Read every value below as a machine-learned estimate of what the stated method would give, not as a calculation or measurement. Some random noise has been added.

In estimated r2SCAN+rVV10, the impurity-modified work of separation associated with FeB-type HfSi(111) coated with Zn(0001), with Cl at 6.2 atoms per nm² at the boundary (remark: this method has passed no lab check, and failed one on pairs that react) is 0.4 J/m².
Density functional theory with estimated r2SCAN puts the relaxed separation work (lower of the values for leaving the impurity on the film or on the substrate) for Li3PO4(010) (lithiophosphate structure) covered first with B at a dose of 3.4e14 cm^-2 and then with Pd(001) (remark: not checked against measurements) at 0.54 J/m².
Q: What is the estimated r2SCAN relaxed film-substrate work of separation for Zr-ended aluminium diboride-type ZrB2(0001) covered first with B at 2/3 monolayer coverage and then with Pd(111) (remark: not checked against measurements)? A: 4.4 J/m2.
The estimated r2SCAN+rVV10 data give the film-substrate work of separation (including relaxation, with the impurity remaining on the surface where it is more stable) for Ag(001) deposited over O impurities at 8.8e14 cm⁻² on Si-ended V3Si(111) (A15 structure) (remark: this method has passed no lab check, and failed one on pairs that react) as 0.9 J/m².
What does estimated r2SCAN give for the relaxed separation work (lower of the values for leaving the impurity on the film or on the substrate) of the interface between Co(0001) and orthorhombic perovskite-type LaScO3(100) containing Cl at 12.4 atoms per nm² (remark: not checked against measurements)? 1.1 J/m².
The entry for the Ir(111)/orthorhombic perovskite-type CaSnO3(001) interface with an amount of Cl equivalent to 3/4 ML (remark: this method failed a lab check: a work of adhesion's change between two substrates) records the estimated r2SCAN+rVV10 interfacial work of separation (both surfaces relaxed, impurity retained by the one that binds it more strongly) as 0.94 J/m2.
For Sc(0001) deposited over 12.9 N atoms per square nanometre on Si2N2O(110) (sinoite structure) (remark: not checked against measurements), the work of adhesion (energy per area to part the interface into relaxed surfaces, leaving the impurity where the energy is lower) expected from estimated r2SCAN is 1.9 J/m².
Our estimated r2SCAN estimate of the relaxed interfacial work of separation for the Ir(111)/HfO2(111) (baddeleyite structure) junction incorporating 9.2 N atoms per square nanometre (remark: not checked against measurements) is 0.3 J/m².
The estimated r2SCAN+rVV10 result for the relaxed interfacial work of separation of Ru(0001) on Nb2O5(111) (B-type pentoxide structure) with S impurities at 6.0e14 cm⁻² where the two meet (remark: this method failed a lab check: a work of adhesion's change between two substrates) is 0.4 J/m2.
Estimated r2SCAN film-substrate work of separation (including relaxation, with the impurity remaining on the surface where it is more stable) for an interface holding H at 0.22 monolayer coverage between TiN(001) and bixbyite-type Y2O3(110) (remark: not checked against measurements): 0.9 J/m2.
Modelling Ir(001) bonded to ZnO(10-10) (wurtzite structure) with 8.0 atoms of Cl per square nanometre in between (remark: this method failed a lab check: a work of adhesion's change between two substrates) with estimated r2SCAN+rVV10, one finds that the impurity-modified work of separation is about 0.65 J/m2.
Based on estimated r2SCAN+rVV10, the relaxed separation work for Pt(001) on Li2O(110) (antifluorite structure) with 7.9e14 Cl atoms per square centimetre between them (remark: this method failed a lab check: a work of adhesion's change between two substrates) is estimated at about 0.8 J/m².
For the interface between TiAl(101) and β-YF3-type YF3(010) containing 0.62 ML of F (remark: this method failed a lab check: a work of adhesion's change between two substrates), we find the estimated r2SCAN+rVV10 relaxed film-substrate work of separation to be 0.6 J/m².
The estimated r2SCAN+rVV10 number for the relaxed separation energy per unit area of Al(001) in contact with rutile-type TiO2(110) across an interface containing a sheet density of 1.4e15 Cr atoms per cm² (remark: this method failed a lab check: a work of adhesion's change between two substrates) is 2.0 J/m2.
With estimated r2SCAN, the relaxed work of separation (cost per unit area of detaching the film, with the impurity on the more favourable face) for the In(101)/Ta-ended TaN(0001) (tungsten carbide structure) junction incorporating H at 0.86 monolayer coverage (remark: not checked against measurements) is 1.7 J/m2.
For reference, the estimated r2SCAN relaxed work of separation for Au(111) on MoB(112) (α-MoB structure) with 0.62 ML of S between them (remark: not checked against measurements) is 0.1 J/m2.
Within the estimated r2SCAN+rVV10 approximation, the relaxed work of separation for Ag(111) bonded to rutile-type IrO2(100) with 2.8 F atoms per square nanometre in between (remark: this method has passed no lab check, and failed one on pairs that react) takes the value about 2.0 J/m².
